- Zr3PbC2Bi [P2/m], (20-1) surface: ML-r2SCAN surface energy 0.48 J/m2
- SrAgAsO4 [Cmcm], (010) surface: ML-r2SCAN surface energy 0.61 J/m2
- Mo3W28N48 (11-20) surface [P31m, no. 157]: ML-r2SCAN surface energy 2.68 J/m2
- Ti4ZrCu4 (101) surface [I-42m, no. 121]: ML-r2SCAN surface energy 2.01 J/m2
- CsRbGa2Te2Se2 [P2/c], (121) surface: ML-r2SCAN surface energy 0.19 J/m2
- MoFeC2 (10-10) surface [P63/mmc, no. 194]: ML-r2SCAN surface energy 2.36 J/m2
- TiAg4Ge3Te8 (02-21) surface [R-3m, no. 166]: ML-r2SCAN surface energy 0.29 J/m2
- Ca4Y3O10 [I4/mmm], (114) surface: ML-PBEsol surface energy 0.71 J/m2
- InRh4Sc3 (001) surface [Pmma, no. 51]: ML-r2SCAN surface energy 1.65 J/m2
- Al3Tm2B3Se12 (0001) surface [R3m, no. 160]: ML-r2SCAN+rVV10 surface energy 0.28 J/m2
- FeBaP2O7 (131) surface [P21/c, no. 14]: ML-r2SCAN+U surface energy 0.62 J/m2
- PdLaGe2 (310) surface [Cmcm, no. 63]: ML-r2SCAN surface energy 0.99 J/m2